# ML estimates for real and hypothetical materials

With ML-r2SCAN, we obtain for Ba3Al7Ni16(110) (P-43n, no. 218) a surface energy γ of 1.24 J/m². With ML-r2SCAN, we obtain for Rb2MgHF3(112) (Immm, no. 71) a surface energy γ of 0.38 J/m². Calculations on the (01-18) surface of MnFe2AlC (R-3m) with ML-r2SCAN yield a surface energy γ of 1.99 J/m². Calculations on the (103) surface of CoRh5Al6 (Immm) with ML-r2SCAN yield a surface energy γ of 2.26 J/m². Calculations on In4ScTe3(105) (I4/mmm, no. 139) with ML-r²SCAN+rVV10 yield a surface energy γ of 0.43 J/m². Calculations on the (211) surface of Fe6CoZn (Pm-3) with ML-r2SCAN yield a surface energy γ of 2.30 J/m². Calculations on Tb2GaMn(011) (Cmcm, no. 63) with ML-r2SCAN yield a surface energy γ of 1.18 J/m². Calculations on CaAuRh2(001) (Pnma, no. 62) with ML-r2SCAN yield a surface energy γ of 1.32 J/m². With ML-r2SCAN, we obtain for the (110) surface of Ta3Nb5AsRh6 (P4mm) a surface energy γ of 2.18 J/m². Calculations on the (10-10) surface of Zn35VO36 (P3m1) with ML-r2SCAN yield a surface energy γ of 1.09 J/m². Calculations on ScY7V8O32(001) (I-4, no. 82) with ML-r2SCAN yield a surface energy γ of 0.88 J/m². With ML-r2SCAN, we obtain for Ba2GaSn4(111) (P21/m, no. 11) a surface energy γ of 0.46 J/m². Calculations on Pb15ZnTe16(211) (Im-3m, no. 229) with ML-r2SCAN yield a surface energy γ of 0.26 J/m². With ML-r2SCAN, we obtain for La3Ca2(01-18) (R-3m, no. 166) a surface energy γ of 0.64 J/m². With ML-r2SCAN, we obtain for ZrMnSi2(110) (Immm, no. 71) a surface energy γ of 1.91 J/m². Calculations on MoSi(112) (I41/amd, no. 141) with ML-r2SCAN yield a surface energy γ of 2.30 J/m². Calculations on Ba6Au3N2(107) (I4/mmm, no. 139) with ML-r2SCAN yield a surface energy γ of 0.36 J/m². Calculations on ZnNbN(001) (Pm, no. 6) with ML-r2SCAN yield a surface energy γ of 1.10 J/m². Calculations on the (010) surface of Al3OF7 (Pmn21) with ML-r2SCAN yield a surface energy γ of 0.88 J/m². With ML-r2SCAN, we obtain for the (011) surface of Co2Si (Amm2) a surface energy γ of 2.17 J/m². With ML-r2SCAN, we obtain for Li2PdGe(110) (F-43m, no. 216) a surface energy γ of 0.92 J/m². With ML-r2SCAN, we obtain for Ni4FeS4(102) (I-42m, no. 121) a surface energy γ of 0.62 J/m². With ML-r2SCAN, we obtain for TcBe3(30-31) (P63/mmc, no. 194) a surface energy γ of 2.26 J/m². Calculations on VAuO4(101) (C2221, no. 20) with ML-r2SCAN yield a surface energy γ of 0.49 J/m².